Neural-network predictions for materials that may not exist (not first-principles results).

- tetragonal Sn(110)/monoclinic Ni3Sn4(100) junction, fit 3: ML-r²SCAN+rVV10 contact potential 0.24 eV
- NaGdS2O8 in P-1, no. 2: ML-r²SCAN shifted to the HSE06 gap refractive index at long wavelengths 1.63
- MgAu on a 4H-SiC(0001) substrate: ML-r²SCAN with HSE06 band edges (remark: this method failed a lab check) hole barrier 1.62 eV
- Cd2MgN3O9F3 in P21/c, no. 14: ML-r²SCAN+rVV10 elastic constant (C11) 78 GPa